| Compound | Space group | Method | Formation enthalpy [eV per atom] |
|---|---|---|---|
| Ca2AgGe3 | Fmmm, #69 | ML-r2SCAN | -0.54 |
| Mg2ScCr3S8 | R-3m, #166 | ML-r2SCAN | -1.44 |
| Ni6AlSb2 | P-62m, #189 | ML-r2SCAN | -0.19 |
| Ga2B3 | Cmmm | ML-r2SCAN | 0.20 |
| SrAu2O4 | I4_1/a, #88 | ML-HSE06 | -1.05 |
| Ca14La8Si2Pd7Ru2 | Pnma, #62 | ML-r2SCAN | -0.49 |
| Y2OSe2 | Ibam, #72 | ML-r²SCAN+rVV10 | -2.79 |
| Hg5ZnAs4 | Pm, #6 | ML-r2SCAN | 0.04 |